Formula  Symmetry  Method  Bulk modulus B [GPa]
monoclinic LiGaSeS  Cc  ML-DFT-r2SCAN  42.1
triclinic Te₇Ti₅O₁₈  P1  ML-DFT-r2SCAN  40.7